crystal & theory & remark & result \\
\hline
tetragonal PbTiO3(100)/RbPrSe2(10-14) & ML-r2SCAN+rVV10 with HSE06 band edges & 4f levels left out & valence band step from RbPrSe2 to PbTiO3 -1.3 eV \\
PrSF(001)/MgF2(100) & ML-r2SCAN+rVV10 with HSE06 band edges & 4f levels left out & valence band step from MgF2 to PrSF 4.4 eV \\
I4/mmm CaO2(001) on R-3 MgTiO3(10-14), fit 2 & ML-r2SCAN+rVV10 with HSE06 band edges & - & valence band step from MgTiO3 to CaO2 1.3 eV \\
CaI2(0001)/cubic GaN(110), fit 2 & ML-r2SCAN+rVV10 with HSE06 band edges & - & valence band step from GaN to CaI2 -0.6 eV \\
CaF2(110)/BaSnO3(100) & ML-r2SCAN+rVV10 with HSE06 band edges & - & valence band step from BaSnO3 to CaF2 -2.7 eV \\
SiC(111)B [F-43m]/CoCr2O4(110), fit 2 & ML-r2SCAN+rVV10 with HSE06 band edges & - & valence band step from CoCr2O4 to SiC 0.8 eV \\
P63/mmc MoSe2(0001) on Fdd2 Au2O3(010) & ML-r2SCAN+rVV10 with HSE06 band edges & - & valence band step from Au2O3 to MoSe2 0.8 eV \\
RbI(110)/SiC(110) [F-43m] & ML-r2SCAN+rVV10 with HSE06 band edges & - & valence band step from SiC to RbI -1.1 eV \\
BaMg2P2(10-11)/InAs(111)A & ML-r2SCAN+rVV10 with HSE06 band edges & - & valence band step from InAs to BaMg2P2 -0.5 eV \\
Mg2Sn(110)/Ba2ZnSb2(010) & ML-r2SCAN+rVV10 with HSE06 band edges & - & valence band step from Ba2ZnSb2 to Mg2Sn 0.4 eV \\
BiOF(001)/SnO2(100) & ML-r2SCAN+rVV10 with HSE06 band edges & - & valence band step from SnO2 to BiOF 0.2 eV \\
ZnWO4(010)/Si(100), fit 3 & ML-r2SCAN+rVV10 with HSE06 band edges & - & valence band step from Si to ZnWO4 -3.5 eV \\
ZnO(11-20)/CaCrO4(100) & ML-r2SCAN+rVV10 with HSE06 band edges & - & valence band step from CaCrO4 to ZnO 1.5 eV \\
R-3m Al4C3(0001) on R-3c InF3(01-12) & ML-r2SCAN+rVV10 with HSE06 band edges & - & valence band step from InF3 to Al4C3 5.6 eV \\
P43212 Y2Ge2O7(001) on P3221 SiO2(01-11) & ML-r2SCAN+rVV10 with HSE06 band edges & - & valence band step from SiO2 to Y2Ge2O7 0.4 eV \\
CuGaO2(01-12)/SrSe(100) & ML-r2SCAN+rVV10 with HSE06 band edges & - & valence band step from SrSe to CuGaO2 -0.3 eV \\
SrO2(001)/Sr3V2O8(01-12) & ML-r2SCAN+rVV10 with HSE06 band edges & - & valence band step from Sr3V2O8 to SrO2 1.3 eV \\
Sc2Se3(001)/Cu3VSe4(110) & ML-r2SCAN+rVV10 with HSE06 band edges & - & valence band step from Cu3VSe4 to Sc2Se3 -0.1 eV \\
ZnGeO3(0001)/SnO2(110), fit 2 & ML-r2SCAN+rVV10 with HSE06 band edges & - & valence band step from SnO2 to ZnGeO3 1.4 eV \\
Cu2SiSe3(010)/tetragonal GeO2(100) & ML-r2SCAN+rVV10 with HSE06 band edges & - & valence band step from GeO2 to Cu2SiSe3 3.4 eV \\
FeSi(100)/CaMg2Bi2(10-11) & ML-r2SCAN+rVV10 with HSE06 band edges & - & valence band step from CaMg2Bi2 to FeSi -0.9 eV \\
Ba3In2O6(001)/LiF(100) & ML-r2SCAN+rVV10 with HSE06 band edges & - & valence band step from LiF to Ba3In2O6 3.6 eV \\
CsCl(110)/LaCuO2(01-12) & ML-r2SCAN+rVV10 with HSE06 band edges & - & valence band step from LaCuO2 to CsCl -1.9 eV \\
GaSb(110)/cubic CdSe(100) & ML-r2SCAN+rVV10 with HSE06 band edges & - & valence band step from CdSe to GaSb 1.3 eV \\
cubic CdSe(100)/Sr3V2O8(0001) & ML-r2SCAN+rVV10 with HSE06 band edges & - & valence band step from Sr3V2O8 to CdSe 2.0 eV \\
AlGaN2(100) [wurtzite (11-20)]/GdAlO3(001) & ML-r2SCAN+rVV10 with HSE06 band edges & 4f levels left out & valence band step from GdAlO3 to AlGaN2 1.5 eV \\
CaSe(100)/BaSrTi2O6(110) [perovskite (100)] & ML-r2SCAN+rVV10 with HSE06 band edges & - & valence band step from BaSrTi2O6 to CaSe 2.4 eV \\
TlInSe2(110)/AlAs(110) & ML-r2SCAN+rVV10 with HSE06 band edges & - & valence band step from AlAs to TlInSe2 0.3 eV \\
SrCu2O2(100)/RuP2(010) & ML-r2SCAN+rVV10 with HSE06 band edges & - & valence band step from RuP2 to SrCu2O2 -0.1 eV \\
RbLuSe2(0001)/Ca4Al6O13(100) & ML-r2SCAN+rVV10 with HSE06 band edges & - & valence band step from Ca4Al6O13 to RbLuSe2 3.0 eV \\
R-3c Al2O3(01-12) on R-3 La4Ti3O12(01-12), fit 2 & ML-r2SCAN+rVV10 with HSE06 band edges & - & valence band step from La4Ti3O12 to Al2O3 -0.5 eV \\
GaAs(100)/Si(100) & ML-r2SCAN+rVV10 with HSE06 band edges & - & valence band step from Si to GaAs 0.1 eV \\